Estimates, from a fitted model

compound | ML-estimated mean atomic volume [Å^3]
Rb2Ni2Te3O12 (P213) | 14.53
HoSbIr | 21.0
Mg2CoWO6 | 10.44
Sb2As3H3O9 | 14.02
KZnHSO5 | 12.04
KSrLi3O4 | 12.32
TaHCl | 14.98
CsBr0.97Cl0.03 | 39.8
KNa2LuF6 | 15.16
AlSiTc5BH5Cl6 | 16.16
CsH4C6SN3O3 | 13.07
Ba3Dy2Zn5O11 | 14.49
CsAlBV2HO9 | 13.27
Pd0.05Ni0.95 | 11.13
Ca4InMoO8 | 12.95
HoMnPS | 19.93
Y2CuGe4O12 | 13.22
Co0.2Mn0.8P2H6C2O6 | 9.93
Sr3Ni2SbBr3O6 | 17.50
Na10SrS12 | 23.0
Cs3P11Li9O3 | 20.2
Cu3Al3SbSi2O14 (P321) | 11.62
C6OF5 (C2/c) | 12.06
CsCuTe | 34.0
Rb2Cu3H6Se3O16 | 12.38
NaCd4H18SClO16 | 10.25
SnPb3SeSF10 | 16.98
AgNb5O5S4H4Cl | 13.55
Sb0.2Al0.8Pt3 | 14.92
Na0.6K1.4CuH6C2O9 | 10.57
SrMgAsF (P4/nmm) | 20.8
Ca2Si2SnO7 | 13.71